Estimated by a model fitted to DFT

## HfSiO$_4$ (space group I4$_1$/amd), germanium–phosphorus defect pair ($\mathrm{Ge_{Si}}$–$\mathrm{P_{Hf}}$)
estimated DFT-HSE06 results
remark: shallow levels aren't counted
transition level above valence band (+2/+1): 0.08 eV

## α-Al$_2$O$_3$, lanthanum–tin defect pair ($\mathrm{La_{Al}}$–$\mathrm{Sn_{Al}}$)
ML-estimated DFT-HSE06 results
remark: shallow levels aren't counted
transition level above valence band (+1/-1): 5.76 eV

## wurtzite BeO (space group P63mc), Re on Be's site next to Sc on Be's site
surrogate DFT-HSE06 results
remark: shallow levels aren't counted
transition level above valence band (+2/+1): 5.24 eV

## baddeleyite (ZrO$_2$), arsenic–copper defect pair ($\mathrm{As_{O}}$–$\mathrm{Cu_{i}}$)
ML-estimated DFT-HSE06 results
remark: shallow levels aren't counted
transition level above valence band (0/-2): 4.77 eV

## wurtzite GaN (space group P63mc), P on N's site next to Ta on Ga's site
ML-predicted DFT-HSE06 results
remark: shallow levels aren't counted
transition level above valence band (+1/0): 2.83 eV

## alpha-quartz SiO$_2$, sulfur–scandium defect pair ($\mathrm{S_{O}}$–$\mathrm{Sc_{Si}}$)
estimated DFT-HSE06 results
remark: shallow levels aren't counted
transition level above valence band (+3/+2): 0.94 eV

## HfO$_2$ (space group Pca2$_1$), tungsten–hydrogen defect pair ($\mathrm{W_{Hf}}$–$\mathrm{H_{i}}$)
ML-DFT-HSE06 results
remark: shallow levels aren't counted
transition level above valence band (+3/+2): 2.91 eV

## β-Si$_3$N$_4$, carbon–gallium defect pair ($\mathrm{C_{N}}$–$\mathrm{Ga_{Si}}$)
ML-DFT-HSE06 results
remark: shallow levels aren't counted
transition level above valence band (-1/-2): 3.06 eV

## cubic diamond (C), beryllium–beryllium defect pair ($\mathrm{Be_{C}}$–$\mathrm{Be_{C}}$)
ML-predicted DFT-HSE06 results
remark: shallow levels aren't counted
transition level above valence band (-2/-3): 4.95 eV

## wurtzite AlN (space group P63mc), C on N's site next to interstitial Co
surrogate DFT-HSE06 results
remark: shallow levels aren't counted
transition level above valence band (+2/+1): 1.55 eV

## InGaZnO4 (space group P2/m), F on O's site next to Se on O's site, an ordered alloy
ML-predicted DFT-HSE06 results
remark: shallow levels aren't counted
transition level above valence band (+3/+2): 0.54 eV

## cubic BAs (space group F-43m), I on As's site next to Sn on B's site
ML-predicted DFT-HSE06 results
remark: shallow levels aren't counted
transition level above valence band (+3/+1): 0.75 eV

## 4H-SiC, indium–titanium defect pair ($\mathrm{In_{Si}}$–$\mathrm{Ti_{Si}}$)
surrogate DFT-HSE06 results
remark: shallow levels aren't counted
transition level above valence band (0/-1): 0.33 eV

## Si, carbon–silicon defect pair ($\mathrm{C_{i}}$–$\mathrm{Si_{i}}$)
ML-predicted DFT-HSE06 results
remark: shallow levels aren't counted
transition level above valence band (+1/0): 0.57 eV

## bixbyite In$_2$O$_3$ (space group Ia$\bar{3}$), carbon–oxygen defect pair ($\mathrm{C_{O}}$–$\mathrm{O_{i}}$)
ML-predicted DFT-HSE06 results
remark: shallow levels aren't counted
transition level above valence band (+4/+2): 1.83 eV

## monoclinic Ga$_2$O$_3$, arsenic–iron defect pair ($\mathrm{As_{O}}$–$\mathrm{Fe_{Ga}}$)
ML-DFT-HSE06 results
remark: shallow levels aren't counted
transition level above valence band (+6/+5): 0.54 eV

## 2H-WSe2 (space group P63/mmc), Ti on W's site next to interstitial H
estimated DFT-HSE06 results
remark: shallow levels aren't counted
transition level above valence band (0/-1): 0.25 eV

## BN (space group F$\bar{4}$3m), sodium–vacancy defect pair ($\mathrm{Na_{B}}$–$\mathrm{V_{B}}$)
ML-predicted DFT-HSE06 results
remark: shallow levels aren't counted
transition level above valence band (-2/-3): 3.82 eV

## rhombohedral LaAlO3 (space group R-3c), Sr on La's site next to interstitial vanadium (V, which isn't a vacancy)
ML-DFT-HSE06 results
remark: shallow levels aren't counted
transition level above valence band (+3/+2): 1.24 eV

## 2H-MoS$_2$ (space group P6$_3$/mmc), aluminum–beryllium defect pair ($\mathrm{Al_{Mo}}$–$\mathrm{Be_{Mo}}$)
ML-estimated DFT-HSE06 results
remark: shallow levels aren't counted
transition level above valence band (-1/-2): 0.51 eV